Compound  Symmetry  Method  Remark  Result
Ge0.90625Sn0.09375/AlAs on GaAs(001)  -  ML-HSE06 with spin–orbit coupling  this method failed a lab check  electron barrier from the first layer into the second 0.05 eV
Ti2ThNa2K2Cl14  P4/mmm  ML-HSE06  -  estimated band gap 2.67 eV
KAlO2(TeO4)·H2O (100)  P21/c  ML-r2SCAN  -  ionization potential 6.11 eV
NiBi2 on AlN(0001)  -  ML-r²SCAN with HSE06 band edges  this method failed a lab check  electron barrier 2.29 eV
MnK2O3  Cmcm  ML-r²SCAN+rVV10  -  estimated band gap 1.11 eV
cubic ZnS(110) grown on CaTiO3(100)  -  ML-r²SCAN+rVV10  this method failed a lab check  work of separation 1.04 J/m²
AuNb3 (211)  Pm-3m  ML-r2SCAN  -  surface energy 2.28 J/m²
NbTeI2  P1  ML-HSE06  -  estimated band gap 1.03 eV